All values below are estimates from a machine-learned model of what the named method would give, not calculations or measurements. Some random noise has been added.

For a complex of arsenic at a substitutional site and interstitial sodium (As_Si–Na_i) in Si, the surrogate HSE06 binding energy (positive if they attract) (between neutral defects) is about 0.1 eV.
What does surrogate HSE06 give for the sequential binding energy (energy with which the preformed neutral cluster holds one further neutral interstitial) of the Te2V cluster in diamond cubic Si (Fd$\bar{3}$m, #227) after capturing a single Hf interstitial? 2.35 eV.
For a system consisting of a Li interstitial defect neighboring a Zr substitutional on Si in zinc-blende SiGe (#216, ordered alloy), the surrogate HSE06 pairing energy (energy cost of separating the pair) for neutral defects is 1.2 eV.
Based on surrogate HSE06, the binding energy (positive if they attract) (between neutral defects) for iron in an interstitial position adjacent to boron in an interstitial position in zinc-blende Si0.5Ge0.5 (F-43m, No. 216, modeled as an ordered alloy) is estimated at 2.3 eV.
As for the Nb_i–In_Ge pair in zinc-blende SiGe (F-43m, #216, ordered alloy phase), the binding energy (neutral defects, positive = bound) with surrogate HSE06 comes out at 1.9 eV.
This section concerns a single F interstitial added to a vacancy with four Bi on neighbouring lattice sites in diamond-cubic Ge (Fd-3m) (remark: all defects neutral), whose interstitial-to-cluster binding energy in surrogate HSE06 is about 0.9 eV.
Density functional theory with surrogate HSE06 puts the E_bind for neutral pair from neutral constituents (positive means attraction) for a complex of interstitial Ti and Al at a substitutional site in Si at 1.52 eV.
In this work, the binding energy E_b for neutral defects (> 0 is attractive) for La on Ge's site next to interstitial Pt in zinc-blende SiGe (F-43m, an ordered alloy) at the surrogate HSE06 level is 2.59 eV.
With surrogate HSE06, the overall binding energy for a complex of one vacancy and one P and three Al on adjoining lattice sites in silicon (Si) (remark: all defects neutral) is 5.0 eV.
[surrogate HSE06] The total complex binding energy (summed formation energies of the neutral constituents minus that of the neutral cluster) for a vacant site bordered by two C and one N in substitutional positions in diamond cubic elemental silicon is about 3.6 eV.
Property: pair binding energy (neutral pair from neutral constituents, energy cost of separating the pair); system: an O–S defect pair (O_i–S_Si) in diamond cubic silicon (Fd-3m); surrogate HSE06 value: about 0.8 eV.
Q: What is the surrogate HSE06 interstitial detachment energy (cost of moving the added interstitial far from the cluster, all species neutral) for the SV complex in α-Ge after capturing the Ti_i defect? A: 3.13 eV.
In the surrogate HSE06 description of a substitutional strontium impurity neighboring a chromium interstitial in diamond cubic Si, the binding energy (positive if they attract) (between neutral defects) is 2.6 eV.
Surrogate HSE06 | the defect in diamond-cubic Ge (Fd-3m) made by adding Cr at an interstitial site to the MgV cluster | sequential binding energy (energy with which the preformed neutral cluster holds one further neutral interstitial) | 1.99 eV
